formula  space group  case  method  remark  result
non-crystalline S-Pb (22 at.% Pb, balance S)  -  -  ML-r2SCAN+rVV10  a learned potential made the glass  E_form -0.07 eV/atom
ZnTiO3  R3c  -  ML-r²SCAN  -  ε∞ (r2SCAN) 5.57
AlRu gate electrode on a-Al₂O₃  -  -  ML-r²SCAN  a learned potential made the glass; this method failed a lab check  eWF 3.94 eV
non-crystalline Si₂₈Sc₄.₄Al₂.₂Ti₂.₂O₄₈.₆N₁₄.₅  -  -  ML-HSE06  a learned potential made the glass  predicted bandgap energy with band tails included 3.75 eV
Hf₁₀B₂C₅(3 0 1̄)  C2  -  ML-r²SCAN  -  work function 3.73 eV
barium yttrium oxide  Cmcm  V_Ba defect, under the most favorable growth conditions for the defect  ML-r2SCAN with HSE06 band edges  further charges may be stable  formation energy with the Fermi level at midgap 1.13 eV
C₄H₁₀N₄Si  P2₁  -  ML-r²SCAN  -  static εr 3.62
Co3Ir on amorphous HfO2  -  -  ML-r²SCAN  a learned potential made the glass; this method failed a lab check  eWF 4.41 eV
ZrAlO  P4/nmm  -  ML-r²SCAN  -  predicted bandgap 0.00 eV
Fe₄CO₃  Pm3̄m  -  ML-r²SCAN  -  Drude plasma frequency 2.50 eV
CaMn₃(CO₃)₄  R32  V_Ca× defect, at the Ca-rich extreme  ML-r²SCAN  -  E_f 8.09 eV
non-crystalline tellurium potassium oxide (Te₀.₅₁K₀.₄₉O₁.₂₆₅)  -  -  ML-r2SCAN+rVV10  a learned potential made the glass  tensile modulus 25.4 GPa